Predictions of a model fitted to DFT for real and hypothetical materials:

crystal & space group & system & theory & result \\
\hline
Sc2NiGe2 & #12 & (10-1) face & an ML model of the study of adsorption in HSE06 (starting from r2SCAN's structures) & CO adsorption energy (HSE06) -1.61 eV \\
PtNb8Se20 & #12 & (001) face & ML-RPBE & ΔE_H (RPBE) -0.06 eV \\